Q: What does ML-r²SCAN give for Sc4SiAsS2 (P2/m)?
A: The ε2 at 633 nm is 12.0.

Q: What does ML-r²SCAN give for PbB2Se4 (I422, No. 97)?
A: The optical index n is 2.93.

Q: What does ML-r2SCAN with HSE06 band edges give for an As-on-Mg antisite defect (As_{Mg}) in magnesium silicon arsenide (I-42d, No. 122) (at the chemical potential limit most favorable to the defect) (remark: further charges may be stable)?
A: The formation energy (charge -1, Fermi level at VBM) is 3.20 eV.

Task: estimate the ML-r2SCAN+rVV10 with HSE06 band edges result for a PtSb(10-11)/hexagonal CdS(10-10) stack (remark: this method failed a lab check).
Answer: Schottky barrier to the valence band 1.54 eV

Task: estimate the ML-r2SCAN with spin–orbit coupling result for Na3Tl(NO3)4 (R32, No. 155).
Answer: valence-band spin splitting Δv 3.10 meV

Q: What does ML-r2SCAN+U give for Na5AlF8 (I-4, No. 82)?
A: The volume per atom is 12.0 Å3/atom.

Task: estimate the ML-r2SCAN+rVV10 result for CuGaTe2(110) on K2HgO2(001).
Answer: interfacial dipole 1.07 eV

Q: What does ML-r²SCAN give for Zr3Rh2 (P-3m1, No. 164)?
A: The g(EF) is 0.655 per eV per atom.